Learned estimates of DFT results for real and hypothetical materials

With ML-DFT (r2SCAN), we obtain for TiZrLu4O10 in Pnma an electronic part of the relative permittivity at the r²SCAN level of 4.3. Calculations on Rb2CaSiSeO5 in I-4 with ML-hybrid DFT (HSE06) yield a high-frequency dielectric constant of 2.7. With ML-HSE06+D3, we obtain for AgGaS2 in P3m1 a high-frequency dielectric constant of 7.1. Calculations on Cr8TiMo7F48 in R-3 with ML-hybrid DFT (HSE06) yield a high-frequency dielectric constant of 2.7. Calculations on orthorhombic molybdenum hexafluoride with ML-hybrid DFT (HSE06) yield a high-frequency dielectric constant of 2.3. With ML-PBE0, we obtain for TiSr2SiO6 in P-1 a high-frequency dielectric constant of 3.8. With ML-DFT (r2SCAN), we obtain for CoAt2 in I-42d a high-frequency dielectric constant of 5.6. Calculations on MgHg2Te3 in Cc with ML-hybrid DFT (HSE06) yield a high-frequency dielectric constant of 8.